Approximate values from a learned model for possibly hypothetical materials (not simulated directly).

We ran ML-r2SCAN on the (121) surface of CaAl5Ga2 [Immm] and found that its work function is 4.1 eV.
We ran ML-HSE06 with spin–orbit coupling on the Al0.1875In0.8125P/InAs interface, pseudomorphic on In0.8125Ga0.1875P(110) (remark: this method failed a lab check) and found that its electron barrier from the first layer into the second is -0.6 eV.
When glassy Zn0.51Ge0.3In0.15Zr0.04O1.42 is calculated with ML-r2SCAN (remark: a learned potential made the glass), the static dielectric constant is 12.
We ran ML-r2SCAN+rVV10 on bilayer GeBi2Te4 (remark: this method failed a lab check) and found that its work of separation is 0.31 J/m².
When NiP3 in contact with AlN(000-1) is calculated with ML-r2SCAN, the interface energy is 2.0 J/m².
When amorphous Nd0.6La0.4O1.5 on GaN is calculated with ML-r2SCAN with hybrid band edges (remark: a learned potential made the glass; this method failed a lab check; 4f levels left out), the electron barrier is 1.5 eV.
When Ag2CuPTe4 [I-42m] is calculated with ML-r2SCAN+rVV10, the predicted band gap is 0.0 eV.
When N on O's site in Mg3ZnO4 [Pmmm] is calculated with ML-HSE06 (remark: further charges may be stable), the transition level above valence band (0/-1) is 1.6 eV.
When a ZnO(10-10) [P63mc]/C(110) [Fd-3m] stack, fit 2 is calculated with ML-r2SCAN+rVV10 (remark: this method failed a lab check), the work of separation is 1.8 J/m².
We ran ML-r2SCAN on Sr7O(BO3)4 [C2/c] and found that its static dielectric constant is 11.
When Ba2O5W [Pnma] is calculated with ML-r2SCAN, the shear modulus is 47 GPa.
When Cs28Fe8SiO24 [I41/acd] is calculated with ML-r2SCAN+U, the hole mass is 16 m_e.
When a neutral vacancy on the Co sublattice (VCo) in Co2Pd3Sn [C2/m] (cobalt chemical potential at its upper limit) is calculated with ML-r2SCAN, the formation energy is 0.7 eV.
We ran ML-RPBE on the (11-20) surface of P3Sb2Se2 [R-3m] and found that its adsorption energy of COOH by RPBE is -0.3 eV.
When glassy silicon boron oxynitride (Si0.87B0.13O0.43N1.003) is calculated with ML-r2SCAN (remark: a learned potential made the glass), the static dielectric constant is 6.9.
When SnSb2Xe4F20 [I-4] is calculated with ML-r2SCAN+rVV10, the hole mass is 22 m_e.